Predictions of a model fitted to DFT for known or invented materials

ML-r²SCAN predicts that monoclinic Rh<sub>4</sub>Ir<sub>5</sub>In<sub>2</sub>V<sub>3</sub> (space group C2/m) has a modulus of rigidity of 116 GPa.
ML-r²SCAN predicts that tetragonal Ti<sub>3</sub>Ac<sub>4</sub>O<sub>12</sub> (space group I4/mmm) has an average lattice thermal conductivity κ<sub>L</sub> at room temperature without isotope scattering (Boltzmann transport equation, r2SCAN) of 3.1 W/(m·K).
ML-HSE06 + SOC predicts that the Al<sub>x</sub>Ga<sub>1−x</sub>Sb (x = 0.625)/InP interface on a (001) InAs substrate (remark: this method failed a lab check) has a valence band offset of the first layer with respect to the second layer of 0.6 eV.
ML-r²SCAN gives ZrNi2Si2 on InGaP2(001) an areal energy density of the interface of 0.6 J/m².
ML-r2SCAN+rVV10 predicts that orthorhombic NbHgTl<sub>2</sub>Cl<sub>8</sub> (space group Amm2) has a heat of formation of -1.3 eV/atom.
ML-r2SCAN+rVV10 gives tetragonal Cd<sub>2</sub>PAt (space group I-42d) (at T = 300 K) a κ<sub>L</sub> (isotopically pure) of 0.8 W/(m·K).
ML-r2SCAN+rVV10 predicts that a-Nb–As–Te (6 at.% Nb, 25 at.% As and 69 at.% Te) (remark: a learned potential made the glass) has a ΔE<sub>form</sub> of 0.1 eV/atom.
ML-r2SCAN with hybrid band edges gives the GaN–a-Tm<sub>0.5</sub>Zn<sub>0.5</sub>O<sub>0.91</sub>N<sub>0.23</sub> interface (remark: a learned potential made the glass; this method failed a lab check; 4f levels left out) a conduction band offset (insulator relative to the semiconductor) of 0.3 eV.
ML-r2SCAN+rVV10 gives a-Zn–Te–S (4 at.% Zn, 71 at.% Te and 25 at.% S) (remark: a learned potential made the glass) a dens. of 5.1 g/cm3.
ML-r2SCAN+rVV10 gives amorphous Si79B21 oxynitride with 42% N (remark: a learned potential made the glass) a Young's modulus E of 122 GPa.
ML-r2SCAN+rVV10 gives cubic LaAlO<sub>3</sub> (110) on a trigonal BaZnO<sub>2</sub> (0001) substrate (remark: this method failed a lab check) a work of separation of 1.9 J/m².
ML-r2SCAN+rVV10 gives Co(0001) on BaF2(111) (fluorite structure) (remark: this method failed a lab check) a work of separation of 0.5 J/m².
ML-r2SCAN+rVV10 gives the (110) surface plane of orthorhombic SiS<sub>2</sub> (space group Ibam) a surface energy of 0.1 J/m².
ML-r2SCAN+rVV10 predicts that monolayer MoSSe (S side down) on Y(0001) has a rigid work of separation of 2.5 J/m².
ML-HSE gives Nb replacing Hf (Nb<sub>Hf</sub>) in tetragonal Hf<sub>3</sub>SiO<sub>8</sub> (space group I-42m) (remark: further charges may be stable) a (0/1−) thermodynamic transition level above the valence band edge of 4.4 eV.
ML-r2SCAN+rVV10 predicts that the In_Pd + Pd_In antisite pair in tetragonal In<sub>2</sub>PdSe<sub>4</sub> (space group I4/m) (charge: 0) has a close anti-site pair energy of 1.4 eV.
ML-r2SCAN+rVV10 predicts that Ir (001) on WC-terminated W<sub>2</sub>C (110) (remark: this method failed a lab check) has a work of separation of 5.4 J/m².
ML-r2SCAN+rVV10 predicts that orthorhombic SrAgTl<sub>2</sub>Cl<sub>5</sub> (space group Cmc2<sub>1</sub>) has a m<sub>h</sub> of 2.3 m₀.
ML-HSE gives WGeBi (space group Pnma) a heat of formation of 0.3 eV/atom.
ML-r2SCAN+D3 gives a-Ge–Si–Sb–Te (8 at.% Ge, 4 at.% Si, 29 at.% Sb and 59 at.% Te) (remark: a learned potential made the glass) an energy of formation per atom of 0.0 eV/atom.
ML-r²SCAN predicts that the (105) surface plane of tetragonal Mn<sub>2</sub>NbHf (space group I4/mmm) has a work function φ of 3.9 eV.
ML-r2SCAN+rVV10 gives Pt (111) on TiB (210) (remark: this method failed a lab check) a work of separation of 5.0 J/m².
ML-r²SCAN predicts that a-Sc-Si-Lu-O-N (cation ratio Sc:Si:Lu = 46:38:16, N/(N+O) = 0.24) (remark: a learned potential made the glass) has an estimated E<sub>g</sub> (with band tails) of 3.3 eV.
an ML model of the study of a defect (r2SCAN, against HSE06's band edges) gives Hg replacing Ga (Hg<sub>Ga</sub>) in monoclinic AlGa<sub>3</sub>N<sub>4</sub> (space group Cm) (remark: further charges may be stable) a defect formation enthalpy at mid-gap E<sub>F</sub> under the growth conditions most favourable to the defect of 4.4 eV.